Sc2SrO4 in Cmcm, O_{i} defect, growth conditions most conducive to defect formation; ML-r²SCAN with HSE06 band edges (remark: further charges may be stable); charge-state +2 formation energy (EF at the VB maximum) 1.66 eV
LaVO4 in I41/a, La vacancy, in the growth that favours it most; ML-r²SCAN with HSE06 band edges (remark: further charges may be stable); charge-state +2 formation energy (EF at the VB maximum) 3.11 eV
Sr3TeO6 in R-3, Sr vacancy, in the growth that favours it most; ML-r²SCAN with HSE06 band edges (remark: further charges may be stable); charge-state +2 formation energy (EF at the VB maximum) 2.51 eV
Ca2Si in Pnma, Ni_{Si} defect, growth conditions most conducive to defect formation; ML-r²SCAN with HSE06 band edges (remark: further charges may be stable); charge-state +2 formation energy (EF at the VB maximum) 1.42 eV
LiRb2As in Cmcm, N_{As} defect, growth conditions most conducive to defect formation; ML-r²SCAN+rVV10 with HSE06 band edges (remark: further charges may be stable); charge-state +2 formation energy (EF at the VB maximum) 1.35 eV
AgYSrS3 in R-3c, O_{S} defect, growth conditions most conducive to defect formation; ML-r²SCAN+rVV10 with HSE06 band edges (remark: further charges may be stable); charge-state +2 formation energy (EF at the VB maximum) 2.21 eV
ordered Zn0.25Cd0.75S in P-4m2, Zn_{Cd} defect, growth conditions most conducive to defect formation; ML-r²SCAN+rVV10 with HSE06 band edges (remark: further charges may be stable); charge-state +2 formation energy (EF at the VB maximum) 0.81 eV
MgF2 in Pnma, Cl_{F} defect, growth conditions most conducive to defect formation; ML-r²SCAN with HSE06 band edges (remark: further charges may be stable); charge-state +2 formation energy (EF at the VB maximum) -1.66 eV
CrCsAs2O7 in P6_3, O_{i} defect, growth conditions most conducive to defect formation; ML-r²SCAN with HSE06 band edges (remark: further charges may be stable); charge-state +2 formation energy (EF at the VB maximum) 1.27 eV
In2BaO4 in P2_1/m, N_{O} defect, growth conditions most conducive to defect formation; ML-r²SCAN with HSE06 band edges (remark: further charges may be stable); charge-state +2 formation energy (EF at the VB maximum) 0.91 eV
GaIn2Ca9N9 in I-4m2, V_{N} defect, growth conditions most conducive to defect formation; ML-r²SCAN with HSE06 band edges (remark: further charges may be stable); charge-state +2 formation energy (EF at the VB maximum) -1.13 eV
HfSiO4 in I41/amd, Hf vacancy, in the growth that favours it most; ML-r²SCAN with HSE06 band edges (remark: further charges may be stable); charge-state +2 formation energy (EF at the VB maximum) 6.52 eV
ScCuS2 in P3m1, Zn_{Sc} defect, growth conditions most conducive to defect formation; ML-r²SCAN with HSE06 band edges (remark: further charges may be stable); charge-state +2 formation energy (EF at the VB maximum) 1.73 eV
alpha-GdB3O6, B_{i} defect, growth conditions most conducive to defect formation; ML-r²SCAN with HSE06 band edges (remark: further charges may be stable); charge-state +2 formation energy (EF at the VB maximum) -1.99 eV
Ca2GeO4 in Pnma, As on O's site, in the growth that favours it most; ML-r²SCAN with HSE06 band edges (remark: further charges may be stable); charge-state +2 formation energy (EF at the VB maximum) -1.45 eV
HfZrO4 in Cmmm, Al on Hf's site, in the growth that favours it most; ML-r²SCAN with HSE06 band edges (remark: further charges may be stable); charge-state +2 formation energy (EF at the VB maximum) 1.63 eV
BeZnSe2 in Pna2_1, V_{Be} defect, growth conditions most conducive to defect formation; ML-r²SCAN with HSE06 band edges (remark: further charges may be stable); charge-state +2 formation energy (EF at the VB maximum) 1.70 eV
As2O5 in Pnma, V_{O} defect, growth conditions most conducive to defect formation; ML-r²SCAN+rVV10 with HSE06 band edges (remark: further charges may be stable); charge-state +2 formation energy (EF at the VB maximum) -3.28 eV
Te3MoRu2S12 in Cmm2, Mo_{i} defect, growth conditions most conducive to defect formation; ML-r²SCAN+rVV10 with HSE06 band edges (remark: further charges may be stable); charge-state +2 formation energy (EF at the VB maximum) 2.01 eV
InAl3Sb4 in P-43m, Sb on Al's site, in the growth that favours it most; ML-r²SCAN+rVV10 with HSE06 band edges (remark: further charges may be stable); charge-state +2 formation energy (EF at the VB maximum) 0.31 eV
BeP2O6 in C2/c, N_{O} defect, growth conditions most conducive to defect formation; ML-r²SCAN with HSE06 band edges (remark: further charges may be stable); charge-state +2 formation energy (EF at the VB maximum) 0.95 eV
ZnBeTe2 in I-42d, Te on Zn's site, in the growth that favours it most; ML-r²SCAN+rVV10 with HSE06 band edges (remark: further charges may be stable); charge-state +2 formation energy (EF at the VB maximum) 1.50 eV
c-BN, B_{i} defect, growth conditions most conducive to defect formation; ML-r²SCAN with HSE06 band edges (remark: further charges may be stable); charge-state +2 formation energy (EF at the VB maximum) 4.82 eV
MgCN2 in R-3m, Co_{Mg} defect, growth conditions most conducive to defect formation; ML-r²SCAN with HSE06 band edges (remark: further charges may be stable); charge-state +2 formation energy (EF at the VB maximum) 0.72 eV
ordered MgTe0.25Se0.75 in P4/nmm, Te_{Se} defect, growth conditions most conducive to defect formation; ML-r²SCAN+rVV10 with HSE06 band edges (remark: further charges may be stable); charge-state +2 formation energy (EF at the VB maximum) 0.81 eV
Ga2ZnAs2 in P2_1/c, P_{As} defect, growth conditions most conducive to defect formation; ML-r²SCAN+rVV10 with HSE06 band edges (remark: further charges may be stable); charge-state +2 formation energy (EF at the VB maximum) 1.18 eV
La2O6S in C2/c, O_{i} defect, growth conditions most conducive to defect formation; ML-r²SCAN with HSE06 band edges (remark: further charges may be stable); charge-state +2 formation energy (EF at the VB maximum) 0.25 eV
NdPrO3 in Pnma, Pr_{i} defect, growth conditions most conducive to defect formation; ML-r²SCAN with HSE06 band edges (remark: further charges may be stable); charge-state +2 formation energy (EF at the VB maximum) -2.47 eV
Ba3SiO5 in I4/mcm, Ag on Si's site, in the growth that favours it most; ML-r²SCAN with HSE06 band edges (remark: further charges may be stable); charge-state +2 formation energy (EF at the VB maximum) 1.45 eV
Sc6Te9C2S3 in I222, N_{S} defect, growth conditions most conducive to defect formation; ML-r²SCAN+rVV10 with HSE06 band edges (remark: further charges may be stable); charge-state +2 formation energy (EF at the VB maximum) 2.79 eV
MgCdSeS in R3m, Se vacancy, in the growth that favours it most; ML-r²SCAN with HSE06 band edges (remark: further charges may be stable); charge-state +2 formation energy (EF at the VB maximum) -0.32 eV
SrH2 in Pnma, Sr_{i} defect, growth conditions most conducive to defect formation; ML-r²SCAN with HSE06 band edges (remark: further charges may be stable); charge-state +2 formation energy (EF at the VB maximum) -1.96 eV